NiAl(110) on MgGa2O4(001) (spinel structure) by ML-r2SCAN+rVV10 with HSE06 band edges => n-type Schottky barrier 1.26 eV
TiN(001)/Cu2O(111) by ML-r2SCAN+rVV10 with HSE06 band edges => n-type Schottky barrier 0.61 eV
Be(0001)/ZrO2-terminated BaZrO3(001) by ML-r2SCAN+rVV10 with HSE06 band edges => n-type Schottky barrier 1.88 eV
Cu3Au(111)/PbWO4(001) by ML-r2SCAN+rVV10 with HSE06 band edges => n-type Schottky barrier 1.45 eV